Surrogate-model predictions

Q: What does ML-r²SCAN+rVV10 give for trigonal MgCl₂(0001) with a hexagonal Hf₅Si₃(101̄1) overlayer (remark: this method failed a lab check: work of separation)?
A: The work per unit area to separate the interface into two free surfaces is 0.41 J/m2.

Q: What does ML-r²SCAN+rVV10 give for cubic BP(110) with a face-centered cubic Pb(100) overlayer (remark: this method failed a lab check: work of separation)?
A: The work per unit area to separate the interface into two free surfaces is 0.97 J/m2.

Q: What does ML-r²SCAN+rVV10 give for body-centered cubic Ta(110) with a hexagonal Ti₂InN(0001) overlayer?
A: The work per unit area to separate the interface into two free surfaces is 5.05 J/m2.

Q: What does ML-r²SCAN+rVV10 give for the interface between Be(0001) and AlF₃(112̄0) (remark: this method failed a lab check: a work of adhesion's change between two substrates)?
A: The reversible work per unit area to separate the interface into two free surfaces is 0.18 J/m2.